Learned estimates of DFT results for known or invented materials (not simulated directly)

We ran ML-r2SCAN on Al2GaK3Te6 (P21) (remark: without LO-TO splitting) and found that its highest Γ-point phonon frequency is 343 cm-1.
When CoF6NiPb (P-31c) is calculated with ML-r2SCAN+U (remark: without LO-TO splitting), the highest Γ-point phonon frequency is 469 cm-1.
We ran ML-r2SCAN on CsAgBeF4 (P21/m) (remark: without LO-TO splitting) and found that its highest Γ-point phonon frequency is 785 cm-1.
We ran ML-r2SCAN on BaHfO6PoSr (P4/mmm) (remark: without LO-TO splitting) and found that its highest Γ-point phonon frequency is 753 cm-1.
When Ca3F21Hf3Lu (C2/c) is calculated with ML-r2SCAN (remark: without LO-TO splitting), the highest Γ-point phonon frequency is 599 cm-1.
We ran ML-r2SCAN on HfMo (Pm-3m) (remark: without LO-TO splitting) and found that its highest Γ-point phonon frequency is 157 cm-1.
When CaCd4Cl10 (R-3m) is calculated with ML-r2SCAN+rVV10 (remark: without LO-TO splitting), the highest Γ-point phonon frequency is 281 cm-1.
We ran ML-r2SCAN+rVV10 on LiScSe2 (I41/amd) (remark: without LO-TO splitting) and found that its highest Γ-point phonon frequency is 288 cm-1.
When BiBr6InMg (P-31c) is calculated with ML-r2SCAN+rVV10 (remark: without LO-TO splitting), the highest Γ-point phonon frequency is 238 cm-1.
When Br2GeLi6O4 (F-43m) is calculated with ML-r2SCAN (remark: without LO-TO splitting), the highest Γ-point phonon frequency is 770 cm-1.
When OSrTeTi (I-4) is calculated with ML-r2SCAN (remark: without LO-TO splitting), the highest Γ-point phonon frequency is 523 cm-1.
We ran ML-r2SCAN+rVV10 on C2CuN2O2 (P-1) (remark: without LO-TO splitting) and found that its highest Γ-point phonon frequency is 2070 cm-1.
When BeCd3S4 (P-43m) is calculated with ML-r2SCAN+rVV10 (remark: without LO-TO splitting), the highest Γ-point phonon frequency is 459 cm-1.
When tetragonal cesium perrhenate (I41/a) is calculated with ML-r2SCAN (remark: without LO-TO splitting), the highest Γ-point phonon frequency is 998 cm-1.
When CuOSTb (P4/nmm) is calculated with ML-r2SCAN (remark: without LO-TO splitting), the highest Γ-point phonon frequency is 543 cm-1.
When Sc6AlNi4O (C2/m) is calculated with ML-r2SCAN (remark: without LO-TO splitting), the highest Γ-point phonon frequency is 402 cm-1.
We ran ML-r2SCAN on GeHf2O8Si (I-4m2) (remark: without LO-TO splitting) and found that its highest Γ-point phonon frequency is 951 cm-1.
We ran ML-r2SCAN on As6N12Ni4O (I-43m) (remark: without LO-TO splitting) and found that its highest Γ-point phonon frequency is 981 cm-1.
We ran ML-r2SCAN on La2CoAsS6 (P21/c) (remark: without LO-TO splitting) and found that its highest Γ-point phonon frequency is 343 cm-1.
We ran ML-HSE06+D3 on HMgSbSe2 (P21/m) (remark: without LO-TO splitting) and found that its highest Γ-point phonon frequency is 1937 cm-1.
When Ca2NiO4 (Pbam) is calculated with ML-r2SCAN (remark: without LO-TO splitting), the highest Γ-point phonon frequency is 598 cm-1.
We ran ML-r2SCAN+rVV10 on ThS3 (P21/m) (remark: without LO-TO splitting) and found that its highest Γ-point phonon frequency is 528 cm-1.
We ran ML-r2SCAN on Ca2F2Po (I4/mmm) (remark: without LO-TO splitting) and found that its highest Γ-point phonon frequency is 330 cm-1.
We ran ML-r2SCAN on Ba2FO4RbSn (I4/mcm) (remark: without LO-TO splitting) and found that its highest Γ-point phonon frequency is 670 cm-1.